Values estimated by a neural network for materials that may not exist (not calculations):

crystal & symmetry & case & functional & remark & result \\
\hline
Pr3Si2Te8Br & C2/c & - & ML-r2SCAN & without LO-TO splitting & ω_max(Γ) 387 cm⁻¹ \\
monoclinic AlInPN & No. 12 & - & ML-r2SCAN & - & electronic part of the relative permittivity (εel) 7.38 \\
monoclinic Ag13Se6 (silver selenide) & No. 12 & - & ML-r2SCAN & - & plasma frequency ωp 1.70 eV \\
ScB12 on ZnTe(001) & - & - & ML-r2SCAN & - & specific interface energy γi 1.58 J m⁻² \\
rhombohedral Cd3GeBr8 & No. 166 & - & ML-r²SCAN+rVV10 & - & ΔHf -0.93 eV/atom \\
monoclinic Na2GePbXeBr2Cl6 & No. 5 & - & ML-r2SCAN & - & electronic dielectric permittivity εel (r2SCAN meta-GGA) 3.54 \\
Pt (001) coating on NbB (111) & - & - & ML-r²SCAN+rVV10 & this method failed a lab check & work of separation W_sep 5.07 J m⁻² \\
triclinic RaCaB4O8 & No. 2 & - & ML-r2SCAN & - & predicted energy gap 5.66 eV \\
monoclinic LaI2·2H2O & No. 15 & - & ML-r2SCAN & - & hole effective mass mh* 1.63 m_0 \\
film of Ti (0001) on YB2 (10-11) & - & - & ML-r²SCAN+rVV10 & this method failed a lab check & work of separation W_sep 3.52 J m⁻² \\
HoNiGe2 & P4/nmm & Ni and Ge on each other's sites, charge: 0 & ML-r2SCAN & - & formation energy of a close antisite pair 1.52 eV \\
amorphous Se42As34Ga12Ge12 & - & - & ML-r²SCAN+rVV10 & a learned potential made the glass & E_form -0.18 eV/atom \\
Ir2AsO6 & C2/m & (110) surface & ML-r²SCAN+rVV10 & - & surface energy 1.15 J m⁻² \\
orthorhombic Y3Mg4Si4 (yttrium magnesium silicide) & No. 71 & (121)-oriented surface & ML-r2SCAN & - & surface energy 0.96 J m⁻² \\
VN (100)–ML PtS2 interface & - & - & ML-r²SCAN+rVV10 with HSE06 band edges & this method failed a lab check & Schottky barrier height for electrons 0.65 eV \\
cubic GaAl3P4 (gallium aluminum phosphide) & No. 215 & phosphorus vacancy (V_P) & ML-r²SCAN with HSE06 band edges & further charges may be stable & (+1/0) donor level above the valence band 1.53 eV \\
orthorhombic Ba3O2(O2) & No. 58 & (101)-oriented surface & ML-r2SCAN & - & r²SCAN adsorption energy of H -0.40 eV \\
HfGe2 contact to BAs (110) & - & - & ML-r2SCAN & - & specific interface energy γi 0.85 J m⁻² \\
orthorhombic BaAu2SnS4 (barium gold tin sulfide) & No. 50 & - & ML-HSE06 & - & predicted energy gap 2.21 eV \\
Sn2SiO6 & P4222 & (111) surface & ML-r2SCAN & - & VBM depth below vacuum 7.38 eV \\
trigonal NiTi3S6 (nickel titanium sulfide) & No. 157 & - & ML-r²SCAN+rVV10 & - & predicted energy gap 0.00 eV \\
tetragonal SrNbVO6 (strontium niobium vanadium oxide) & No. 123 & - & ML-HSE06 & - & electronic part of the relative permittivity (εel) 5.18 \\
amorphous TiO2–HfO2–BaO (53 mol% TiO2, 37 mol% HfO2, 10 mol% BaO) & - & - & ML-r2SCAN & a learned potential made the glass & static relative permittivity 22.2 \\
film of ZrSiSe (001) on SiO2 (101) (P41212) & - & - & ML-r²SCAN+rVV10 & this method failed a lab check & work of separation W_sep 0.98 J m⁻² \\